1. amorphous Al0.64Zr0.17Hf0.14Y0.05OxNy (N/(N+O) = 0.26): ML-r2SCAN with HSE06's shift (remark: a learned potential made the glass; this method failed a lab check) estimated optical band gap (Tauc) 4.1 eV